Calculated results with some random noise added

GaAs in F-43m, C atom at an interstitial site in the 0 charge state, zinc-blende, unpaired electrons: 2 by approximate r2SCAN (remark: The search reached its limit of time before it had tried every likely hop, so a lower path is likelier than usual; If the spin changes on the way, to 0 unpaired electrons, the barrier in r2SCAN could be as low as 0.86 eV; If the spin changes on the way, to 0 unpaired electrons, the barrier in HSE06 could be as low as 0.87 eV) -> activation energy for migration (in all three dimensions) 0.21 eV
diamond, S substituting for C adjacent to Be substituting for C by approximate HSE06 -> binding energy of the complex formed via Be_C(-2) + S_C(+2) → Be_C–S_C(0) 5.86 eV
alpha-quartz SiO2, H atom at an interstitial site beside substitutional S on the O sublattice by approximate HSE06 -> binding energy of the -1 complex 0.79 eV
wurtzite AlN, Hf on Al's site next to Ti on Al's site by approximate HSE06 -> ε(+2/+1) referenced to the valence band edge 2.91 eV
molybdenite (MoS2) in P63/mmc, S vacancy in the first coordination shell of the Nb_Mo substitutional defect by approximate HSE06 -> transition level above valence band (0/-1) -0.35 eV
monoclinic HfO2 in P21/c, complex of Al in place of one Hf atom and an O vacancy by approximate HSE06 -> binding energy (positive if they attract) (between neutral defects) 3.8 eV
hexagonal La2O3 in P-3m1, strontium in place of one lanthanum atom paired with yttrium replacing a lanthanum atom by approximate HSE06 (remark: the host may rearrange around Sr_La–Y_La(+1)) -> stabilization energy of the pair in Sr_La(0) + Y_La(+1) → Sr_La–Y_La(+1) 0.5 eV
monoclinic ZrO2, La at a site normally held by Zr immediately neighbouring Nb substituting for Zr by approximate HSE06 -> -1/-2 ionization level above the VBM 4.25 eV
LaAlO3, Ar atom at an interstitial site in the 0 charge state, rhombohedral by approximate r2SCAN -> rate-limiting migration barrier (in all three dimensions) 1.16 eV
zinc-blende InP, O_P-V_In pair by approximate HSE06 (remark: O_P–v_In(+4) can rearrange into a lower defect; the host may rearrange around O_P–v_In(+4); O_P–v_In(+2) can rearrange into a lower defect; O_P–v_In can rearrange into a lower defect; the host may rearrange around O_P–v_In(+2); at or just beyond a band edge in HSE06) -> +4/+2 transition level relative to the CBM (downward) 1.19 eV
4H-SiC in P63mc, Mg on Si's site next to Si on C's site by approximate HSE06 -> complex binding energy, Mg_Si(0) + Si_C(0) → Mg_Si–Si_C(0) 1.23 eV
In0.5Ga0.5As, with In and Ga in alternate (001) planes (the real alloy is mostly random), Si on Ga's site next to a vacancy of In by approximate HSE06 (remark: Si_Ga–v_In can rearrange into a lower defect; v_In can rearrange into a lower defect) -> binding energy when E_F lies at the valence band's top -0.03 eV
crystalline InGaZnO4, with Ga and Zn ordered in rows, nearest-neighbor pair of a vacancy on the zinc site and tin substituting for indium by approximate HSE06 (remark: the host may rearrange around Sn_In–v_Zn(+1); Sn_In–v_Zn can rearrange into a lower defect; the host may rearrange around v_Zn(0)) -> binding energy (positive if they attract) (Sn_In(+1) + v_Zn(0) → Sn_In–v_Zn(+1)) 0 eV
rutile GeO2 in P42/mnm, Ga_Ge-Si_Ge pair by approximate HSE06 -> ε(+1/0) − E_V 0.27 eV
β-Si3N4, Hf_Si-O_N pair by approximate HSE06 -> binding energy when E_F lies at the valence band's top 0.76 eV
wurtzite GaN in P63mc, Al_Ga-N_i pair by approximate HSE06 -> binding energy (positive if they attract) (Al_Ga(0) + N_i(+3) → Al_Ga–N_i(+3)) 0.56 eV